C₁₂H₂₄N₁₀O₈Zn [P1̄]
functional: ML-HSE06 hybrid DFT
estimated band gap: 4.53 eV

Ba2BeZrSe5 [Cmc21]
functional: ML-HSE06 hybrid DFT
estimated band gap: 1.31 eV

Mn3Zn3B2N6 [P21]
functional: ML-DD-r2SCANH with spin-orbit coupling
estimated band gap: 2.05 eV

Tl₅Gd₃O₁₂ [R3̄]
functional: ML-HSE06 hybrid DFT
estimated band gap: 1.55 eV

InTeI [P2₁/c]
functional: ML-HSE06 hybrid DFT
estimated band gap: 2.39 eV

K4La3ScS8 [R-3m]
functional: ML-HSE06 hybrid DFT
estimated band gap: 3.25 eV

AgZn₂GaSe₂S₂ [Cm]
functional: ML-HSE06 with spin-orbit coupling
estimated band gap: 1.26 eV

Rb₂CrF₆ [P3̄m1]
functional: ML-HSE06 hybrid DFT
estimated band gap: 3.11 eV

NaIn2Cu9S6 [R3m]
functional: ML-DD-r2SCANH with spin-orbit coupling
estimated band gap: 1.21 eV

ScCrTe [P1]
functional: ML-HSE06 hybrid DFT
estimated band gap: 0.06 eV

AgAuSe₄ [P2₁/m]
functional: ML-GW (G0W0@HSE06)
estimated band gap: 0.57 eV

NaTlPu₂Cl₈ [P2/m]
functional: ML-HSE06 hybrid DFT
estimated band gap: 3.41 eV